Estimates from a network trained on simulations for known or invented materials:

ML-HSE06 run on KNaTa2O6 (space group R3m) finished: estimated energy gap = 3.81 eV
ML-r²SCAN run on CaCuMgAl3 intermetallic (space group #187) finished: enthalpy of formation = -0.24 eV/atom
ML-r²SCAN run on CaSr2B30C6N24 (space group #147), neutral N vacancy, under nitrogen-rich conditions finished: formation enthalpy = 7.01 eV
ML-r²SCAN run on HfNb2MoS2 (hafnium niobium molybdenum sulfide) (space group #99), (0 0 1) slab finished: work function Φ = 3.99 eV
ML-DD-RSH-CAM run on Cs5K3BaTi2O9 (space group #2), Ba on the Ti site (remark: further charges may be stable) finished: charge-state transition level (+/0) referenced to the VBM = 2.42 eV
ML-r²SCAN run on Sc4C2BiS (space group P-6m2), (10-10) surface finished: surface energy per unit area = 1.17 J/m²
ML-r2SCAN+rVV10 run on a-GeSiTeSe (atomic ratio Ge:Si:Te:Se = 58:13:25:4) (remark: a learned potential made the glass) finished: formation energy = 0.10 eV/atom
ML-r²SCAN run on Mg4Pd3Pt intermetallic (space group #25) finished: shear modulus = 38.6 GPa
ML-r2SCAN+rVV10 run on K8HfSe4 (space group F-43m) finished: shear modulus = 3.64 GPa
ML-r2SCAN+rVV10 with HSE06 band edges run on zinc selenide (100) (F-43m) with a tungsten ditelluride (001) (Pmn21) overlayer (remark: this method failed a lab check) finished: Schottky barrier Φn = 1.82 eV
ML-r2SCAN+rVV10 run on C14H18ClF2NO3 (space group #4) finished: me* = 8.6 m_0
ML-HSE06 run on Nb2S9 (niobium sulfide) (space group #2), S-site P (remark: further charges may be stable) finished: charge-state transition level (0/-) referenced to the VBM = 0.76 eV
ML-r2SCAN+rVV10 run on platinum(001) bonded to iridium monosilicide (011) (remark: this method failed a lab check) finished: interfacial work of separation = 4.13 J/m²
ML-r2SCAN+rVV10 run on a-AsTeS (atomic ratio As:Te:S = 7:89:4) (remark: a learned potential made the glass) finished: formation energy = 0.13 eV/atom
ML-r2SCAN+rVV10 with HSE06 band edges run on Li2NdCuOTeS (space group #59), O vacancy (remark: further charges may be stable; 4f levels left out) finished: charge-state transition level (+/0) referenced to the VBM = 1.21 eV
ML-HSE06 run on Al2Ni3Sn (space group P63/mmc) finished: estimated energy gap = 0.00 eV